A fitted model's guesses for possibly hypothetical materials (not simulated directly).

With ML-r2SCAN+rVV10, we obtain for P4₁2₁2 MgAs₄(100) on F-43m HfPdSn(110) (remark: this method failed a lab check) a work per unit area to separate the interface into two free surfaces of 1.72 J m⁻².
Calculations on Fm-3m VN(100) on F-43m SiC(100) with ML-r2SCAN+rVV10 (remark: this method failed a lab check) yield a work per unit area to separate the interface into two free surfaces of 3.28 J m⁻².
Calculations on R-3m B(01-12) on Pnma Sr₃SiO(010) with ML-r2SCAN+rVV10 (remark: this method failed a lab check) yield a work per unit area to separate the interface into two free surfaces of 2.26 J m⁻².
Calculations on F-43m InSb(110) on Im-3m W(110), fit 2 with ML-r2SCAN+rVV10 (remark: this method failed a lab check) yield a work per unit area to separate the interface into two free surfaces of 2.37 J m⁻².
With ML-r2SCAN+rVV10, we obtain for Pm-3m CuAu₃(100) on Pnma Sb₂Se₃(100) (remark: this method failed a lab check) a work per unit area to separate the interface into two free surfaces of 1.07 J m⁻².
Calculations on R-3m NiBr2(0001) on P21212 Pd7Se4(010) with ML-r2SCAN+rVV10 (remark: this method failed a lab check) yield a work per unit area to separate the interface into two free surfaces of 0.52 J m⁻².
Calculations on Fm-3m Pd(111) on I4/mmm Sr₄As₂O(001) with ML-r2SCAN+rVV10 (remark: this method failed a lab check) yield a work per unit area to separate the interface into two free surfaces of 1.82 J m⁻².
With ML-r2SCAN+rVV10, we obtain for Pa-3 ZnSe2(100) on F-43m ZrCoBi(110) (remark: this method failed a lab check) a work per unit area to separate the interface into two free surfaces of 1.98 J m⁻².
Calculations on Immm CsS(010) on Fm-3m CsH(100) with ML-r2SCAN+rVV10 (remark: this method failed a lab check) yield a work per unit area to separate the interface into two free surfaces of 0.22 J m⁻².
With ML-r2SCAN+rVV10, we obtain for P6₃/mmc WB₂(0001) on P4₃2₁2 ZnP₂(001) (remark: this method failed a lab check) a work per unit area to separate the interface into two free surfaces of 2.74 J m⁻².
Calculations on P213 CoSi(100) on Fm-3m CaSe(100) with ML-r2SCAN+rVV10 (remark: this method failed a lab check) yield a work per unit area to separate the interface into two free surfaces of 1.02 J m⁻².
With ML-r2SCAN+rVV10, we obtain for Fm-3m CoSi2(111) on Pnma NiSi(001) (remark: this method failed a lab check) a work per unit area to separate the interface into two free surfaces of 2.93 J m⁻².
Calculations on R-3m Ba₃As₂O₈(01-12) on Fd-3m Si(100) with ML-r2SCAN+rVV10 (remark: this method failed a lab check) yield a work per unit area to separate the interface into two free surfaces of 1.08 J m⁻².
Calculations on Fm-3m NiSi₂(111) on Fd-3m ZnCr₂O₄(110) with ML-r2SCAN+rVV10 (remark: this method failed a lab check) yield a work per unit area to separate the interface into two free surfaces of 1.91 J m⁻².
Calculations on R-3m AgScO₂(0001) on Fm-3m NbN(100) with ML-r2SCAN+rVV10 (remark: this method failed a lab check) yield a work per unit area to separate the interface into two free surfaces of 1.45 J m⁻².
With ML-r2SCAN+rVV10, we obtain for R-3c Fe₂O₃(0001) on P6₃/mmc C(0001), lattice match 2 (remark: this method failed a lab check) a work per unit area to separate the interface into two free surfaces of 0.46 J m⁻².